Q: What does ML-r2SCAN give for BaHfV2O8 (space group P-3m1, #164)?
A: The static dielectric constant ε0 is 16.7.

Q: What does ML-HSE06+SOC give for the interface of AlSb0.3125As0.6875 with AlSb0.625As0.375, strained to In0.5625Al0.4375As0.3125P0.6875 (001) (remark: this method failed a lab check)?
A: The ΔEv (AlAs0.6875Sb0.3125 relative to AlAs0.375Sb0.625) is -0.35 eV.

Q: What does ML-r²SCAN+rVV10 give for C26H24Na2N6O14 (space group P-1, #2)?
A: The effective hole mass is 11.4 m_e.

Task: estimate the ML-r²SCAN+rVV10 with HSE06 band edges result for F-43m AlAs(100) on P41212 TeO2(100).
Answer: ΔEv (AlAs relative to TeO2) 1.89 eV

Q: What does ML-r²SCAN+rVV10 give for BaHBr(001) [P4/nmm]/Ag2ZnSnS4(110) [I-42m] (remark: this method failed a lab check)?
A: The work of separation (WoS) is 0.31 J m⁻².

Q: What does ML-HSE06+SOC give for the interface of In0.625Al0.0625Ga0.3125As with AlSb0.6875P0.3125, strained to InP (001) (remark: this method failed a lab check)?
A: The ΔEc (AlP0.3125Sb0.6875 relative to In0.625Al0.0625Ga0.3125As) is 0.82 eV.

Q: What does ML-r2SCAN give for C18H12N2NiS2(001) surface (space group P21/c, #14) (from the bulk band edges)?
A: The ionisation energy is 4.79 eV.

Q: What does ML-r2SCAN give for Sr8Ni7H24 (space group I4/mmm)?
A: The G is 44.2 GPa.

Task: estimate the ML-r2SCAN result for a-HfSiO4 covered by InRh (remark: a learned potential made the glass; this method failed a lab check).
Answer: effective work function 4.35 eV

Q: What does ML-r2SCAN give for a single Mg ↔ Sc site swap in Sc4MgGa5 (space group P4/mmm, #123) (charge: 0)?
A: The formation energy of a pair of neighbouring anti-site defects is -0.04 eV.

Q: What does ML-PBEsol+SOC give for Mo3Ge7 (space group Im-3m, #229)?
A: The bulk resistivity at room temperature is 135 micro-ohm cm.

Task: estimate the ML-r²SCAN+rVV10 with HSE06 band edges result for P-4m2 AlGaAs2(100) [zincblende (110)] on P212121 Ag2GeO3(010), fit 2.
Answer: ΔEv (AlGaAs2 relative to Ag2GeO3) 0.77 eV

Task: estimate the ML-r²SCAN+rVV10 with HSE06 band edges result for the CdS(110) [F-43m]/Ba2NF(10-14) [R-3m] heterojunction.
Answer: ΔEv (CdS relative to Ba2NF) -1.21 eV

Q: What does ML-r2SCAN give for PtPb4 on an InAlP2(001) substrate?
A: The specific interfacial energy is 0.67 J m⁻².

Q: What does ML-r²SCAN+rVV10 with HSE06 band edges give for the Re(0001) [P63/mmc]/LaCuOS(001) [P4/nmm] contact (remark: this method failed a lab check)?
A: The Ec − EF at the interface is 1.71 eV.

Task: estimate the ML-r²SCAN+rVV10 with HSE06 band edges result for the Ag2SiO3(010) [P212121]/La2O3(0001) [P-3m1] heterojunction.
Answer: ΔEv (Ag2SiO3 relative to La2O3) 0.28 eV

Task: estimate the ML-r2SCAN result for a solid solution of chromium in silver at a temperature of 600 K.
Answer: grain boundary segregation free energy -0.04 eV

Task: estimate the ML-r²SCAN+U result for Be4Ni3Al5O16 (space group P1, #1).
Answer: G 132 GPa

Task: estimate the ML-r²SCAN+rVV10 result for Pd(111)/BeAl2O4(101) (remark: this method failed a lab check).
Answer: interfacial cleavage energy 1.27 J m⁻²

Q: What does ML-r2SCAN give for Pt2Te3 on a BAs(110) substrate?
A: The specific interfacial energy is 1.09 J m⁻².

Q: What does ML-r²SCAN+rVV10 give for ML GaSe on a NiAl(110) electrode?
A: The unrelaxed work of adhesion is 0.32 J m⁻².

Q: What does ML-r²SCAN+rVV10 give for R-3m SnSb2Te4(0001) on R-3m CaCN2(01-12) (remark: this method failed a lab check)?
A: The work of separation (WoS) is 0.28 J m⁻².

Task: estimate the ML-r²SCAN+rVV10 with HSE06 band edges result for the NiSi2(110) [Fm-3m]/CdS(110) [F-43m] contact (remark: this method failed a lab check).
Answer: Ec − EF at the interface 0.07 eV

Task: estimate the ML-r2SCAN result for the (210) surface of Hf2TaAl (space group Fm-3m).
Answer: E_vac − EF 3.85 eV